## LaGe contact on InP(110)
ML-r2SCAN meta-GGA results
interface energy: -0.58 J m-2

## ScNiGa2 contact on CdSe(000-1)
ML-r2SCAN meta-GGA results
interface energy: -0.38 J m-2

## C49-TiSi2 on ZnSe(110)
ML-r2SCAN meta-GGA results
interface energy: 0.77 J m-2

## Sc contact on ZnO(0001)
ML-r2SCAN meta-GGA results
interface energy: -7.10 J m-2

## ZrSi2 contact on ZnTe(110)
ML-r2SCAN meta-GGA results
interface energy: 0.57 J m-2

## CoAl contact on ZnTe(001)
ML-r2SCAN meta-GGA results
interface energy: 1.36 J m-2

## Sc3RuC4 contact on Si(110), with Zn segregation
ML-r2SCAN meta-GGA results
interface energy: 0.27 J m-2

## YSb contact on Ga2AsSb(110)
ML-r2SCAN meta-GGA results
interface energy: 0.48 J m-2

## Ru2Si contact on GaAs(001)
ML-r2SCAN meta-GGA results
interface energy: 1.13 J m-2

## PdCu3 contact on ZnTe(001)
ML-r2SCAN meta-GGA results
interface energy: 0.86 J m-2

## VRh3 on O-terminated diamond(001)
ML-r2SCAN meta-GGA results
interface energy: -1.76 J m-2

## Ti contact on 4H-SiC(000-1)
ML-r2SCAN meta-GGA results
interface energy: -1.45 J m-2

## YNi3 contact on α-Ga2O3(0001)
ML-r2SCAN meta-GGA results
interface energy: -3.19 J m-2

## HfSi contact on AlGaN2(10-10)
ML-r2SCAN meta-GGA results
interface energy: 1.02 J m-2

## Zr3Si2 contact on SiGe(001)
ML-r2SCAN meta-GGA results
interface energy: 0.78 J m-2

## Hf5Si3 contact on Si(111), with F segregation
ML-r2SCAN meta-GGA results
interface energy: -0.20 J m-2

## VSi2 on InAlAs2(110)
ML-r2SCAN meta-GGA results
interface energy: 1.68 J m-2

## Mg2Au on Si(001)
ML-r2SCAN meta-GGA results
interface energy: 0.87 J m-2

## ZrPd3 on 3C-SiC(110)
ML-r2SCAN meta-GGA results
interface energy: 2.14 J m-2

## RhO2 contact on SiGe(110)
ML-r2SCAN meta-GGA results
interface energy: -5.58 J m-2

## HfRh3 contact on 6H-SiC(0001)
ML-r2SCAN meta-GGA results
interface energy: 0.90 J m-2

## ZrZn on AlN(10-10)
ML-r2SCAN meta-GGA results
interface energy: 1.68 J m-2

## IrSi contact on 6H-SiC(000-1)
ML-r2SCAN meta-GGA results
interface energy: 1.60 J m-2

## HfC contact on InGaP2(001)
ML-r2SCAN meta-GGA results
interface energy: 0.50 J m-2